Surrogate-model predictions

compound & theory & remark & work of separation [J/m²] \\
\hline
Nb5Se4(100) [I4/m]/Rb2SnCl6(100) [Fm-3m] stack & ML-predicted r²SCAN+rVV10 & this method failed a lab check: work of separation & 0.18 \\
Nb3Sn(100) [Pm-3n]/CrO2(101) [P42/mnm] stack & ML-predicted r²SCAN+rVV10 & - & 3.93 \\
Ni2Si(001) [Pnma]/PdSi(011) [Pnma] stack & ML-predicted r²SCAN+rVV10 & - & 2.87 \\
NbGe2(0001) [P6222]/MgBr2(0001) [P-3m1] stack & ML-predicted r²SCAN+rVV10 & this method failed a lab check: work of separation & 0.39 \\
Pn-3m Ag2O(110) on P42/mnm CoF2(110) & ML-predicted r²SCAN+rVV10 & - & 0.96 \\
P42/mnm TaO2(110) on R-3m Ba2NF(0001) & ML-predicted r²SCAN+rVV10 & this method failed a lab check: work of separation & 1.71 \\
SrMg2N2(0001) [P-3m1]/KCl(100) [Fm-3m] stack & ML-predicted r²SCAN+rVV10 & - & 0.27 \\
Sb(0001) on LaInO3(100) (orthorhombic perovskite structure) & ML-predicted r²SCAN+rVV10 & this method failed a lab check: a work of adhesion's change between two substrates & 0.53 \\